Surrogate-model predictions

zinc-blende GaP, single Y atom replacing Ga with the Ga_i defect as its nearest neighbour
functional: estimated HSE06
binding energy for Y_Ga(0) + Ga_i(-1) → Y_Ga–Ga_i(-1): 0.34 eV

hexagonal La2O3, nearest-neighbour pair of C occupying one La site and F at an interstitial site
functional: surrogate HSE06
remark: shallow levels aren't counted
-4/-6 thermodynamic level (from VBM): 4.58 eV

rhombohedral LaAlO3, Mg substituting for Al and Li substituting for La side by side
functional: ML-estimated HSE06
energy released by the reaction Li_La(+1) + Mg_Al(+1) → Li_La–Mg_Al(+2): 0.94 eV

4H-SiC, N interstitial as a nearest neighbour of Ba substituting for Si
functional: ML-HSE06
binding energy at E_F = mid-gap: 1.4 eV

wurtzite AlN, Se on the N site paired with a Ni_i interstitial
functional: ML-predicted HSE06
neutral complex dissociation energy: 0.76 eV

anatase TiO2, Se substituting for O beside La replacing a Ti atom
functional: ML-predicted HSE06
remark: shallow levels aren't counted
ε(+3/+1) above the valence band maximum: 1.7 eV

C [Fd-3m], vacancy of C next to interstitial Li
functional: ML-estimated HSE06
binding energy (positive if they attract) (v_C(0) + Li_i(+1) → v_C–Li_i(+1)): 3.34 eV

bulk 2H-WSe2, Cr interstitial in the +1 charge state
functional: surrogate r2SCAN
activation energy for migration: 1.05 eV

HfZrO4 [Pc], Zn replacing a Zr atom beside Zn at a Zr site, an ordered alloy
functional: estimated HSE06
remark: shallow levels aren't counted
charge transition level (-2/-4) below the conduction band minimum: 3.74 eV

Sc2O3 [Ia-3], diffusing Cu interstitials in the +2 charge state, bixbyite
functional: surrogate r2SCAN
rate-limiting migration barrier: 1.11 eV

monoclinic HfO2 [P21/c], nearest-neighbor pair of substitutional W on the Hf sublattice and Ti replacing a Hf atom
functional: surrogate HSE06
binding energy (positive if they attract) (Ti_Hf(0) + W_Hf(+2) → Ti_Hf–W_Hf(+2)): 0.22 eV

wurtzite ZnO [P63mc], Cl interstitial beside a La atom occupying a Zn site
functional: surrogate HSE06
binding energy with the Fermi level at the valence band's top: -0.37 eV

orthorhombic Si2N2O, S_N–V_N pair in the -2 charge state
functional: surrogate r2SCAN
activation energy for migration: 4.62 eV

beta-Si3N4, Ge on Si's site next to La on Si's site
functional: ML-HSE06
binding energy evaluated at the valence band's top: 0.21 eV

crystalline InGaZnO4, with Ga and Zn ordered in rows, substitutional Ti on the Zn site paired with one Mn atom in an interstitial position at nearest-neighbour distance
functional: ML-HSE06
association energy for Ti_Zn(+2) + Mn_i(+2) → Ti_Zn–Mn_i(+4): -1.34 eV

α-quartz SiO2, one Sr atom in place of a host Si atom and a single Mg atom replacing Si on neighbouring sites
functional: ML-predicted HSE06
remark: shallow levels aren't counted
distance of the -1/-2 level below the conduction band: 3.95 eV

monoclinic Ga2O3, Lu_Ga-Sr_Ga pair
functional: estimated HSE06
fixed-charge binding energy (q = 0): 0.1 eV

MgO [Fm-3m], substitutional As on the O sublattice diffusing with a O vacancy in charge state +3, rock-salt
functional: ML-estimated r2SCAN
migration energy: 2.72 eV

zinc-blende ZnTe, Mg_Zn-Cr_i pair
functional: ML-estimated HSE06
pair binding energy (Mg_Zn(0) + Cr_i(+2) → Mg_Zn–Cr_i(+2)): 0.14 eV

Ge, Ni atom at an interstitial site with charge +1, diamond-cubic
functional: surrogate r2SCAN
migration barrier: 0.14 eV

wurtzite GaN, single Mg atom replacing Ga as a nearest neighbour of the Co_i defect
functional: ML-estimated HSE06
binding energy (positive if they attract) (Mg_Ga(-1) + Co_i(+1) → Mg_Ga–Co_i(0)): 0.77 eV

zinc-blende ZnS, 0 state of Ti_Zn with a neighbouring V_Zn
functional: surrogate HSE06
kinetic barrier to long-range diffusion: 1.53 eV

HfSiO4 [I41/amd], O-site Br with an adjacent O vacancy in charge state +1, zircon-type
functional: ML-predicted r2SCAN
migration barrier: 4.33 eV

Ni [Fm-3m], vacancy-assisted Li on Ni sites (with V_Ni), fcc
functional: ML-estimated r2SCAN
migration barrier: 1.12 eV